These calculated values have been blurred a little, so none is exact

monoclinic HfO2 (P21/c), substitutional In on the Hf site directly beside substitutional Sr on the Hf site
functional: approximate HSE06
remark: the host may rearrange around In_Hf–Sr_Hf(0); the host may rearrange around Sr_Hf(+1)
binding energy (positive if they attract) (In_Hf(-1) + Sr_Hf(+1) → In_Hf–Sr_Hf(0)): 0.6 eV

w-AlN, Zn on the Al sublattice immediately neighbouring one Zn atom in place of a host Al atom
functional: approximate HSE06
transition level for -1/-2 relative to the VBM: 1.62 eV

alpha-quartz SiO2, nearest-neighbor pair of Zr in place of one Si atom and Ga replacing a Si atom
functional: approximate HSE06
binding energy (positive if they attract) (between neutral defects): 0 eV

W (Im-3m), Pd on W moving with a neighbouring V_W, bcc
functional: approximate r2SCAN
long-range migration barrier (in all three dimensions): 1.97 eV

zinc-blende InP, Be interstitial carrying total charge +2
functional: approximate r2SCAN
migration barrier (in all three dimensions): 1.81 eV

BN (F-43m), C_N-S_N pair
functional: approximate HSE06
binding energy at E_F = the conduction band's bottom: 0.86 eV

cubic CdTe, Ag_Cd-As_Te complex
functional: approximate HSE06
remark: the host may rearrange around Ag_Cd–As_Te(0); the host may rearrange around As_Te(+1)
binding energy (attraction positive) for Ag_Cd(-1) + As_Te(+1) → Ag_Cd–As_Te(0): 0.51 eV

A-type La2O3, N on O's site next to a vacancy of O
functional: approximate HSE06
remark: a level of N_O–v_O may be missing
energy of the +1/0 transition above the valence band top: 3.8 eV

4H-SiC (P63mc), O_C-H_i complex
functional: approximate HSE06
ε(+1/-1) above the valence band maximum: 3.01 eV

bixbyite In2O3 (Ia-3), substitutional Ga on the In site in the first coordination shell of the Zn_In substitutional defect
functional: approximate HSE06
energy of the 0/-1 transition above the valence band top: 1.11 eV

α-Al2O3, Y on Al's site next to a vacancy of O
functional: approximate HSE06
remark: a lower state of Y_Al–v_O(+3) may be missing
association energy for Y_Al(+1) + v_O(+2) → Y_Al–v_O(+3): 0.87 eV

wurtzite GaN, Ga vacancy next to Mg at a site normally held by Ga
functional: approximate HSE06
remark: Mg_Ga–v_Ga can rearrange into a lower defect
fixed-charge binding energy for Mg_Ga(-1) + v_Ga(0) → Mg_Ga–v_Ga(-1): -0.11 eV

orthorhombic Si2N2O, substitutional aluminum on the silicon sublattice paired with a vacancy on the nitrogen site
functional: approximate HSE06
remark: Al_Si–v_N can rearrange into a lower defect; v_N(0) can rearrange into a lower defect; v_N can rearrange into a lower defect
E_B (neutral): 3.98 eV

silicon, S at a site normally held by Si adjacent to a single Ge atom replacing Si
functional: approximate HSE06
transition level below conduction band (+2/+1): 0.7 eV

zinc-blende GaAs (F-43m), Ga_As-S_As pair
functional: approximate HSE06
charge-neutral pair binding energy: 1.05 eV

LaAlO3 (R-3c), interstitial Sb diffusion, rhombohedral, charge +1
functional: approximate r2SCAN
remark: r2SCAN's barrier changed by -0.58 eV from the smaller supercell to the larger, so it may not be converged in the cell's size; The lowest form's or the saddle's largest moves, in the smaller cell and then in HSE06, add up to over 0.8 Å, so HSE06's value is less sure
energy barrier for diffusion (excluding formation) (in all three dimensions): 1.76 eV